Estimated by a model fitted to DFT

Q: What does estimated r2SCAN+rVV10 give for a hexagonal Mg(0001)/rhombohedral RbNdS$_2$(10-14) junction (remark: this method failed a lab check: work of separation)?
A: The work of separation is 0.42 J/m².

Task: estimate the estimated r2SCAN+rVV10 result for a hexagonal Ti(0001)/rhombohedral Sb$_2$Te$_3$(0001) junction (remark: this method failed a lab check: work of separation).
Answer: work of separation 2.21 J/m²

Q: What does estimated r2SCAN+rVV10 give for a cubic Nb(100)/cubic RbI(100) junction (remark: this method failed a lab check: work of separation)?
A: The work of separation is 0.54 J/m².

Task: estimate the estimated r2SCAN+rVV10 result for a tetragonal Mo$_5$Si$_3$(101)/hexagonal Nb$_2$GaC(0001) junction.
Answer: work of separation 4.75 J/m²